Estimated by a model fitted to DFT

compound  symmetry  system  method  remark  result
wurtzite ZnO  -  Fe on Zn's site next to In on Zn's site  ML-predicted HSE06  -  E_B (neutral) 0.08 eV
baddeleyite-type HfO2  -  one As atom in place of a host O atom as a nearest neighbour of an extra Cu atom between lattice sites  ML-estimated HSE06  shallow levels aren't counted  +7/+6 charge-state transition energy above the VBM 1.13 eV
bixbyite Sc2O3  -  Cu substituting Sc and migrating via a Sc vacancy in charge state -4  ML-r2SCAN  -  rate-limiting migration barrier 2.23 eV
Ga2O3  -  mobile interstitial W carrying total charge +2, β-phase  estimated r2SCAN  -  migration barrier 1.28 eV
wurtzite GaN  -  complex of a Li interstitial and an O atom at an interstitial site  ML-predicted HSE06  -  neutral complex dissociation energy 1.1 eV
diamond-cubic Ge  Fd-3m  one B atom in place of a host Ge atom in the first coordination shell of Be on the Ge sublattice  estimated HSE06  -  binding energy (positive if they attract) (Fermi level at the valence band's top) -0.87 eV
SiC  F-43m  interstitial Ti atoms with charge +2, 3C  surrogate r2SCAN  -  migration barrier 2.48 eV
baddeleyite (ZrO2)  -  complex of Sc on the Zr site and a vacancy on the Zr site  ML-predicted HSE06  -  pair binding energy (Sc_Zr(-1) + v_Zr(-4) → Sc_Zr–v_Zr(-5)) -0.57 eV
β-Si3N4  -  substitutional Ga on the Si site directly beside the V_Si defect  estimated HSE06  -  stabilization energy of the pair in Ga_Si(-1) + v_Si(-2) → Ga_Si–v_Si(-3) -0.79 eV
w-AlN  -  S_N-Sn_Al pair  ML-HSE06  shallow levels aren't counted  ε(+2/0) − E_V 3.56 eV
HfZrO4  Pc  Na atom occupying a Zr site beside a La_Zr substitution, an ordered alloy  ML-predicted HSE06  -  energy gain upon La_Zr(-1) + Na_Zr(-3) → La_Zr–Na_Zr(-4) -0.31 eV
cubic BAs  F-43m  complex of one Al atom in place of a host B atom and substitutional Al on the B site at nearest-neighbour separation  estimated HSE06  -  binding energy of the neutral pair -0.14 eV